Predictions of a model fitted to DFT for real and hypothetical materials

Compound & Space group & System & Method & Remark & Result \\
\hline
orthorhombic CaYGe2 & #63 & (041)-oriented surface & ML-DFT-r2SCAN & - & E$_{vac}$ − E$_F$ 3.2 eV \\
Mg$_2$Ti & Fddd & neutral Ti vacancy, μ_Ti at the Ti-rich limit & ML-DFT-r2SCAN & - & defect formation enthalpy ΔH$_f$ 1.6 eV \\
SnBeAg$_2$Se$_4$ & I-4 & substitutional Sr impurity at the Sn site & ML-DFT-HSE06 & further charges may be stable & (+/0) charge transition level above the VBM 0.2 eV \\
Ta$_9$BiAg$_8$Li$_2$Cs$_{20}$Te$_{40}$ & F222 & - & ML-r2SCAN+rVV10 & - & shear modulus 6 GPa \\
β-Ga$_{1.25}$Al$_{0.75}$O$_3$/β-In$_{0.25}$Al$_{0.75}$GaO$_3$ on a (010) β-Al$_{0.5}$In$_{0.25}$Ga$_{1.25}$O$_3$ substrate & - & - & an ML model of a dielectric-dependent hybrid+SOC & this method failed a lab check & E$_c$(β-Al$_{0.75}$In$_{0.25}$GaO$_3$) - E$_c$(β-Al$_{0.75}$Ga$_{1.25}$O$_3$) -0.2 eV \\
BeRb$_2$Cs$_2$Sb$_2$ & R-3m & - & ML-r2SCAN+rVV10 & - & predicted band gap E$_g$ 1.3 eV \\
In$_9$Sb$_3$N$_8$ & P-4m2 & - & ML-DFT-r2SCAN & - & predicted band gap E$_g$ 0.0 eV \\
ScNd$_3$O$_6$ & R-3 & - & ML-DFT-r2SCAN & - & mean linear CTE at 300 K 7 ppm/K \\
Te-Ge-Sb glass (22 at.% Ge and 15 at.% Sb, balance Te) & - & - & ML-r2SCAN+rVV10 & a learned potential made the glass & E 22 GPa \\
Ca$_3$Ru electrode on amorphous ZrO$_2$ & - & - & ML-DFT-r2SCAN & a learned potential made the glass; this method failed a lab check & metal gate effective work function 3.6 eV \\
LiErTh2 & Fm-3m & (110) surface & ML-DFT-r2SCAN & - & E$_{vac}$ − E$_F$ 3.3 eV \\
Nd$_2$O$_3$ (0001)/Al (111) & - & - & ML-r2SCAN+rVV10 & this method failed a lab check & work of separation 1.3 J/m² \\
VZnPd2Ru2O11 & P2/m & - & ML-r2SCAN, quasi-harmonic to first order & - & direction-averaged linear expansion coefficient α$_L$(300 K) computed with the r2SCAN functional 6 ppm/K \\
Ni$_8$Ga$_3$Sb$_2$Se$_2$O$_{12}$ & Fd-3m & - & ML-DFT-HSE06 & - & predicted band gap E$_g$ 0.0 eV \\
TiFe electrode on amorphous SiO$_2$ & - & - & ML-DFT-r2SCAN & a learned potential made the glass; this method failed a lab check & metal gate effective work function 3.7 eV \\
amorphous Co74Y22Al4 & - & - & ML-DFT-r2SCAN & a learned potential made the glass & mass density 7.0 g/cm3 \\
Pm-3m Cu3Au(100) on P4/nmm BaZrN2(001) & - & - & ML-r2SCAN+rVV10 with HSE06 band edges & this method failed a lab check & n-type SBH 0.5 eV \\
β-Ga$_2$O$_3$/β-Ga$_{0.5}$Al$_{1.5}$O$_3$ on a (−201) β-Ga$_2$O$_3$ substrate & - & - & an ML model of a dielectric-dependent hybrid+SOC & this method failed a lab check & E$_v$(β-Ga$_2$O$_3$) - E$_v$(β-Al$_{1.5}$Ga$_{0.5}$O$_3$) 0.4 eV \\
GaBe$_4$Ag & F-43m & - & ML-DFT-HSE06 & - & predicted band gap E$_g$ 0.0 eV \\
Si (110) covered by ScCo, with S segregation & - & - & ML-r2SCAN with HSE06 band edges & this method failed a lab check & n-type SBH 0.3 eV \\
Ni$_3$Tl electrode on amorphous ZrO$_2$ & - & - & ML-DFT-r2SCAN & a learned potential made the glass & W$_{sep}$ (unrelaxed) 0.6 J/m² \\
SrRhC4 & P321 & (10-10) surface & ML-DFT-r2SCAN & - & E$_{vac}$ − E$_F$ 2.8 eV \\
hexagonal CdSe (0001)A covered by WC (11-20) & - & - & ML-r2SCAN+rVV10 with HSE06 band edges & this method failed a lab check & n-type SBH 0.0 eV \\
Si$_{16}$S$_{31}$ & P1 & - & ML-r2SCAN+rVV10 & - & predicted band gap E$_g$ 2.7 eV \\